| Compound | Space group | Method | Product of resistivity and electron mean free path along the most favourable axis [×10⁻¹⁶ Ω m²] |
|---|---|---|---|
| BiNi₂GaLa₂ | No. 129 | ML-r²SCAN | 18 |